Machine-learning estimates, not calculations

film of MnSb(101̄0) [P6₃/mmc] on MgWO₄(110) [P2/c] | ML-estimated r2SCAN+rVV10 (remark: this method failed a lab check: work of separation) | work of separation (WoS): 0.6 J/m^2
film of ZrB₁₂(100) [Fm3̄m] on Ba₄Sb₂O(001) [I4/mmm] | ML-estimated r2SCAN+rVV10 (remark: this method failed a lab check: work of separation) | work of separation (WoS): 1.6 J/m^2